Estimates from a network trained on simulations for known or invented materials (not calculations):

We ran ML-r2SCAN+rVV10 on C9H14BrN [P21, monoclinic] and found that its distance to the next valence band is 0.000 eV.

We ran ML-r2SCAN+rVV10 on CsRb7Na3Pa3Se14 [P2/m, monoclinic] and found that its distance to the next valence band is 0.061 eV.